Properties predicted by machine learning

triclinic Li$_{4}$GeV$_{2}$SiO$_{10}$ (P1, #1) was studied in ML-r2SCAN+U, where its m$_{h}$* along c equals 11.6 m_0. rhombohedral SrLa$_{2}$O$_{4}$ (R-3m, #166) was studied in ML-r2SCAN+rVV10, where its m$_{h}$* along c equals 2.64 m_0. Within ML-r2SCAN meta-GGA, monoclinic ErLiS$_{2}$ (C2/m, #12) is found to have a m$_{h}$* along c of 0.68 m_0. Within ML-r2SCAN+U, Li6Sc6FeCu14O25 (Iba2) is found to have a m$_{h}$* along c of 4.8 m_0. monoclinic GaCr$_{3}$Se$_{5}$ (C2/m, #12) was studied in ML-r2SCAN meta-GGA, where its m$_{h}$* along c equals 1.12 m_0. Within ML-r2SCAN meta-GGA, Be3AsN (Pnma) is found to have a m$_{h}$* along c of 1.05 m_0. NaF (Pbcm) was studied in ML-r2SCAN+rVV10, where its m$_{h}$* along c equals 7.1 m_0. Within ML-r2SCAN+rVV10, CsUP3O11 (P21/c) is found to have a m$_{h}$* along c of 9.5 m_0. tetragonal Li$_{2}$SrHfF$_{8}$ (I-4m2, #119) was studied in ML-r2SCAN meta-GGA, where its m$_{h}$* along c equals 7.8 m_0. Sr2Ca2P2O (I4/mmm) was studied in ML-r2SCAN meta-GGA, where its m$_{h}$* along c equals 1.48 m_0. Within ML-r2SCAN+rVV10, orthorhombic Mn$_{2}$I$_{3}$Br (Pmm2, #25) is found to have a m$_{h}$* along c of 3.8 m_0. Within ML-r2SCAN meta-GGA, rhombohedral BaSb (R-3c, #167) is found to have a m$_{h}$* along c of 0.45 m_0. Within ML-r2SCAN+U, orthorhombic Tb$_{3}$O$_{4}$Cl (Cmcm, #63) is found to have a m$_{h}$* along c of 2.90 m_0. C3H4N4 (P-1) was studied in ML-r2SCAN+rVV10, where its m$_{h}$* along c equals 2.73 m_0. SnGe7Si16S48 (C2) was studied in ML-r2SCAN+rVV10, where its m$_{h}$* along c equals 3.0 m_0. Within ML-r2SCAN+rVV10, monoclinic Ge$_{42}$H$_{22}$N$_{8}$Te$_{2}$ (C2, #5) is found to have a m$_{h}$* along c of 1.22 m_0. Within ML-r2SCAN meta-GGA, orthorhombic Na$_{2}$Sr$_{3}$S$_{4}$ (Pbca, #61) is found to have a m$_{h}$* along c of 2.08 m_0. tetragonal KNa$_{2}$VSe$_{4}$ (I-42m, #121) was studied in ML-r2SCAN+rVV10, where its m$_{h}$* along c equals 1.48 m_0. Within ML-r2SCAN meta-GGA, tetragonal K$_{4}$CaTaH$_{11}$ (I4/mmm, #139) is found to have a m$_{h}$* along c of 5.3 m_0. Within ML-r2SCAN meta-GGA, orthorhombic SrPbGa$_{4}$O$_{8}$ (Imm2, #44) is found to have a m$_{h}$* along c of 5.6 m_0. Within ML-r2SCAN+rVV10, CsRb3NaSnP3 (Cc) is found to have a m$_{h}$* along c of 3.4 m_0. Within ML-r2SCAN meta-GGA, SrNb4O11 (P6322) is found to have a m$_{h}$* along c of 3.8 m_0. Within ML-r2SCAN meta-GGA, tetragonal Sc$_{5}$AgS$_{8}$ (I-4, #82) is found to have a m$_{h}$* along c of 2.36 m_0. tetragonal Cs$_{3}$Be$_{2}$Tl$_{3}$F$_{10}$ (I4/mcm, #140) was studied in ML-r2SCAN+rVV10, where its m$_{h}$* along c equals 5.7 m_0. Within ML-r2SCAN+U, MgGaTiCl4 (P4122) is found to have a m$_{h}$* along c of 8.0 m_0. tetragonal CuAlSiO$_{4}$ (I-4, #82) was studied in ML-r2SCAN meta-GGA, where its m$_{h}$* along c equals 16.3 m_0. Li2GeF6 (P42/mnm) was studied in ML-r2SCAN meta-GGA, where its m$_{h}$* along c equals 5.5 m_0. tetragonal MgCd$_{2}$ZnTe$_{4}$ (I-4, #82) was studied in ML-r2SCAN+rVV10, where its m$_{h}$* along c equals 0.66 m_0. orthorhombic Rb$_{2}$CuCdO$_{4}$ (Amm2, #38) was studied in ML-r2SCAN meta-GGA, where its m$_{h}$* along c equals 9.8 m_0. orthorhombic SrBPS$_{4}$ (Pnma, #62) was studied in ML-r2SCAN+rVV10, where its m$_{h}$* along c equals 3.1 m_0. Within ML-r2SCAN+rVV10, hexagonal Cr$_{3}$SO$_{3}$Cl$_{4}$ (P-62m, #189) is found to have a m$_{h}$* along c of 11.9 m_0. Within ML-r2SCAN meta-GGA, rhombohedral ScYF$_{6}$ (R-3, #148) is found to have a m$_{h}$* along c of 6.5 m_0.